Machine-learning estimates, not calculations

compound & theory & remark & ideal work of separation (W_sep) [J/m2] \\
\hline
ZrIr₃(100)/HfPdSn(100) & ML-predicted r²SCAN+rVV10 & this method failed a lab check: work of separation & 4.17 \\
cobalt monogermanide (110)/Ba₂ZnN₂(101) & ML-predicted r²SCAN+rVV10 & this method failed a lab check: work of separation & 1.31 \\